Sn in Au at 600 K | ML-r2SCAN meta-GGA | free energy of segregation to grain boundaries: -0.33 eV
Ba5As3O (I4/mcm) | ML-r2SCAN meta-GGA | mean electron mass: 2.30 electron masses
Os(10-10)/1L PdS2 | ML-r2SCAN+rVV10 with HSE06 band edges (remark: this method failed a lab check) | electron barrier: 1.02 eV
Al (I4/mmm), dilute P solute | ML-r2SCAN meta-GGA | heat of solution from its element: 0.60 eV
Ba2GeAs2 (#14) | ML-r2SCAN+rVV10 | shear modulus: 23.8 GPa
NaLa2AlS5 (#36), V_La defect | ML-r2SCAN with HSE06 band edges (remark: further charges may be stable) | transition level above valence band (0/-1): 0.81 eV
RbHIF (#8) | ML-r2SCAN+rVV10 | energy of formation: -1.71 eV per atom
IrHgIn2 (#136) | ML-r2SCAN meta-GGA | resistivity at 300 K: 34.4 μΩ cm
Ag2TiGeS4 (Pmn21) | ML-r2SCAN meta-GGA (remark: without LO-TO splitting) | top optical phonon: 397 cm⁻¹
ZnSc2O2 (#139), V_O[0] defect, O-rich chemical potentials | ML-r2SCAN meta-GGA | defect formation energy: 6.34 eV
R-3m KNdTe2(0001) on F-43m ZnS(110) | ML-r2SCAN+rVV10 with HSE06 band edges (remark: 4f levels left out) | valence offset (film less substrate): 3.61 eV
RbTlGeSe2S (#12), Zn_Ge defect, at the allowed chemical potentials that minimize its formation energy | ML-r2SCAN+rVV10 with HSE06 band edges (remark: further charges may be stable) | formation energy with Fermi level in mid gap: 0.89 eV
Bi2Mg4O9 (P-3c1) | ML-r2SCAN meta-GGA | electronic permittivity: 4.28
LiMg6ScO8(102) (#123) | ML-r2SCAN meta-GGA | surface energy: 1.34 J/m²
ZnSe0.5Te0.5/In0.125Al0.875As on InAs(001) | ML-HSE06 with spin–orbit coupling (remark: this method failed a lab check) | hole barrier from the first layer into the second: -0.11 eV
SrAu2P (#119) | ML-r2SCAN meta-GGA | energy of formation: -0.68 eV per atom
CuZnSi2O6(110) (#15), from the bulk band edges | ML-r2SCAN meta-GGA | ionization potential: 7.07 eV
palladium disulfide (#61), H_i defect | an ML model of the study of a defect (r2SCAN+rVV10, against HSE06's band edges) (remark: further charges may be stable) | defect's formation energy in mid-gap, under the growth that favours it: 1.45 eV
Sc4Ni4Ge7 (#123) | ML-r2SCAN, quasi-harmonic to first order | mean linear thermal expansion at 300 K by r2SCAN: 12.7 10⁻⁶/K
Mg4Pd3Ni (#229) | ML-r2SCAN meta-GGA | bulk modulus: 104 GPa
zinc monosulfide (#186), Zn_i defect | ML-r2SCAN+rVV10 with HSE06 band edges (remark: further charges may be stable) | transition level above valence band (+1/0): 2.33 eV
BaAg2Te2 (#62) | ML-r2SCAN and r2SCAN+rVV10 | static permittivity: 16.2
RuAl(110) deposited on zabuyelite-type Li2CO3(001) | ML-r2SCAN+rVV10 with HSE06 band edges | electron barrier: 3.80 eV
R-3m NaErS2(0001) contacted by Pm-3m HfRu(100) | ML-r2SCAN+rVV10 with HSE06 band edges (remark: this method failed a lab check; 4f levels left out) | electron barrier: 0.60 eV